Estimated by a model fitted to DFT

{"compound": "α-Al2O3", "system": "extra Mn atom between lattice sites and O at an interstitial site side by side", "method": "ML-estimated HSE06", "remark": "shallow levels aren't counted", "+4/+3 thermodynamic level below the CBM [eV]": 7.77}
{"compound": "rutile GeO2", "system": "N interstitial with charge +3", "method": "estimated HSE06", "hopping barrier for long-range diffusion [eV]": 1.31}
{"compound": "diamond cubic Si", "space_group": "Fd-3m", "system": "Ga_Si-Pd_Si complex", "method": "ML-estimated HSE06", "remark": "shallow levels aren't counted", "location of ε(+1/0) above the valence band edge [eV]": 0.45}
{"compound": "zinc-blende BN", "system": "W substituting for B and one Ge atom in place of a host B atom on neighbouring sites", "method": "estimated HSE06", "remark": "shallow levels aren't counted", "ε(-1/-2) above the valence band maximum [eV]": 5.67}
{"compound": "zinc blende Si0.5Ge0.5", "system": "vanadium-on-Si substitution adjacent to the O interstitial, ordered alloy phase", "method": "ML-predicted HSE06 hybrid DFT", "binding energy (positive if they attract) (Fermi level at the valence band's top) [eV]": 0.49}
{"compound": "A-type La2O3", "system": "Y_La substitution next to a Li atom at an interstitial site", "method": "surrogate HSE06", "remark": "shallow levels aren't counted", "charge transition level (+1/0) below the conduction band minimum [eV]": 0.27}
{"compound": "wurtzite ZnO", "system": "F atom occupying an O site paired with Sb on the Zn site", "method": "estimated HSE06", "pair binding energy at total charge +1 [eV]": 0.19}
{"compound": "NiSi", "space_group": "Pnma", "system": "H_int, orthorhombic", "method": "ML-estimated r2SCAN", "hopping barrier for long-range diffusion [eV]": 0.53}
{"compound": "monoclinic HfO2", "system": "nearest-neighbour configuration of Lu on the Hf sublattice and As on the O sublattice", "method": "ML-predicted HSE06", "binding energy (positive if they attract) (As_O(+7) + Lu_Hf(-1) → As_O–Lu_Hf(+6)) [eV]": 1.87}
{"compound": "beta-Si3N4", "system": "phosphorus replacing a silicon atom next to substitutional tellurium on the nitrogen sublattice", "method": "ML-estimated HSE06", "E_B (neutral) [eV]": 4}
{"compound": "zinc-blende GaAs", "space_group": "F-43m", "system": "complex of an Al atom occupying a Ga site and Si on the As site", "method": "ML-predicted HSE06", "binding energy (positive if they attract) (Fermi level at the conduction band's bottom) [eV]": -0.1}
{"compound": "zinc-blende GaP", "space_group": "F-43m", "system": "Br_P-C_i pair", "method": "estimated HSE06", "pair binding energy (Br_P(+1) + C_i(-1) → Br_P–C_i(0)) [eV]": 2.07}
{"compound": "MoS2", "space_group": "P63/mmc", "system": "interstitial Ca diffusion, bulk 2H, charge +2", "method": "ML-predicted r2SCAN", "migration barrier [eV]": 1.35}
{"compound": "wurtzite AlN", "system": "Ca substituting for Al next to K substituting for Al", "method": "estimated HSE06", "energy released by the reaction Ca_Al(0) + K_Al(+1) → Ca_Al–K_Al(+1) [eV]": 0.87}
{"compound": "quartz (SiO2)", "space_group": "P3221", "system": "Ge in place of one Si atom paired with interstitial Li", "method": "ML-predicted HSE06", "binding energy with the Fermi level at the conduction band's bottom [eV]": 2.07}
{"compound": "bixbyite Y2O3", "system": "Ga_O-I_O complex", "method": "ML-predicted HSE06", "binding energy (positive if they attract) (Ga_O(+5) + I_O(+1) → Ga_O–I_O(+6)) [eV]": -0.46}
{"compound": "SiC", "space_group": "P63mc", "system": "As migration by the interstitial mechanism, 4H, charge +1", "method": "ML-HSE06", "kinetic barrier to long-range diffusion [eV]": 2.22}
{"compound": "zinc-blende InP", "system": "Cl on P's site next to Ga on In's site", "method": "ML-HSE06", "remark": "shallow levels aren't counted", "CBM-referenced depth of ε(+2/+1) [eV]": 0.31}
{"compound": "anatase TiO2", "system": "Ge on Ti's site next to interstitial Cl", "method": "surrogate HSE06", "remark": "shallow levels aren't counted", "energy of the 0/-1 transition above the valence band top [eV]": 3.28}
{"compound": "zinc-blende ZnS", "space_group": "F-43m", "system": "Zr on Zn's site next to interstitial Cu", "method": "ML-HSE06", "remark": "shallow levels aren't counted", "ε(+3/+1) − E_V [eV]": 1.64}
{"compound": "HfSiO4", "space_group": "I41/amd", "system": "single Sb atom replacing Si in the first coordination shell of La substituting for Si", "method": "ML-HSE06", "remark": "shallow levels aren't counted", "(+2/+1) level measured from the valence band maximum [eV]": 0.78}
{"compound": "rutile SnO2", "system": "Ag on Sn's site next to P on Sn's site", "method": "ML-estimated HSE06", "pair binding energy (Ag_Sn(-3) + P_Sn(+1) → Ag_Sn–P_Sn(-2)) [eV]": 1.68}
{"compound": "aluminum arsenide", "system": "Mn substitutional on Al complexed with the vanadium interstitial", "method": "estimated hybrid DFT (HSE06)", "E_bind for neutral defects (energy released on pairing) [eV]": 1.8}
{"compound": "C", "system": "Br interstitial, q = 0, diamond-cubic", "method": "estimated r2SCAN", "activation energy for migration [eV]": 5.01}